Machine-learning estimates, not calculations

{"formula": "θ-Al2O3", "case": "nearest-neighbor pair of substitutional F on the O sublattice and Ca at an Al site", "xc": "ML-HSE06", "remark": "shallow levels aren't counted", "+1/0 ionization level above the VBM [eV]": 0.38}
{"formula": "ZrO2", "sg": "P42/nmc", "case": "interstitial Ba atom [+2], tetragonal", "xc": "ML-predicted HSE06", "rate-limiting migration barrier [eV]": 1.85}
{"formula": "HfO2", "sg": "Pca21", "case": "Te on O's site next to interstitial Na", "xc": "ML-HSE06", "binding energy (positive if they attract) (Te_O(0) + Na_i(-1) → Te_O–Na_i(-1)) [eV]": 0.8}
{"formula": "YOF", "sg": "R-3m", "case": "Y-site Zr with an adjacent Y vacancy with charge -2, rhombohedral", "xc": "estimated r2SCAN", "migration barrier [eV]": 3.28}